Q: What does ML-r2SCAN with HSE06 band edges give for the ScNi2/3C-SiC(110) interface (remark: this method failed a lab check)?
A: The electron barrier is 0.60 eV.

Q: What does ML-r2SCAN with HSE06 band edges give for the NbB/diamond(001) interface (remark: this method failed a lab check)?
A: The electron barrier is 4.20 eV.

Task: estimate the ML-r2SCAN with HSE06 band edges result for the LaPb3/H-terminated diamond(111) interface (remark: this method failed a lab check).
Answer: electron barrier 4.53 eV

Task: estimate the ML-r2SCAN with HSE06 band edges result for AuSb2 on SiGe(001) (remark: this method failed a lab check).
Answer: electron barrier 0.74 eV

Task: estimate the ML-r2SCAN with HSE06 band edges result for the WB/4H-SiC(0001) interface (remark: this method failed a lab check).
Answer: electron barrier 1.40 eV

Q: What does ML-r2SCAN with HSE06 band edges give for MoNi3 on 4H-SiC(000-1) (remark: this method failed a lab check)?
A: The electron barrier is 1.38 eV.

Task: estimate the ML-r2SCAN with HSE06 band edges result for the Er3Si5/GaN(0001) interface (remark: this method failed a lab check; 4f levels left out).
Answer: electron barrier 0.65 eV

Q: What does ML-r2SCAN with HSE06 band edges give for the Hf2Pd/4H-SiC(0001) interface (remark: this method failed a lab check)?
A: The electron barrier is 1.09 eV.

Q: What does ML-r2SCAN with HSE06 band edges give for Ru2Si on SiGe(001) (remark: this method failed a lab check)?
A: The electron barrier is 0.78 eV.

Task: estimate the ML-r2SCAN with HSE06 band edges result for the Sn/diamond(111) interface (remark: this method failed a lab check).
Answer: electron barrier 4.16 eV

Q: What does ML-r2SCAN with HSE06 band edges give for the CoAl/ZnO(000-1) interface (remark: this method failed a lab check)?
A: The electron barrier is -0.08 eV.

Task: estimate the ML-r2SCAN with HSE06 band edges result for the Sc5Si3/β-Ga2O3(100) interface (remark: this method failed a lab check).
Answer: electron barrier 0.03 eV